Surrogate-model predictions for known or invented materials (not simulated directly):

According to ML-r2SCAN+rVV10, the In(101)/O-terminated delafossite-type PdCoO₂(0001) interface (remark: this method failed a lab check) has a work of separation of 2.55 J/m².

According to ML-r2SCAN with hybrid band edges, Zr₀.₉Ba₀.₁O₁.₆₃N₀.₁₈/4H-SiC (remark: a learned potential made the glass; this method failed a lab check) has an electron barrier of 0.16 eV.

According to ML-r2SCAN, quasi-harmonic to first order, ordered Mg₀.₈Cd₀.₂Se [Cmc2₁, no. 36] has a mean linear thermal expansion at 300 K by r2SCAN of 5.5 10⁻⁶/K.

According to ML-r2SCAN+rVV10, HfGeSe₃ (0001) [R3m, no. 160] has a surface energy of 0.15 J/m2.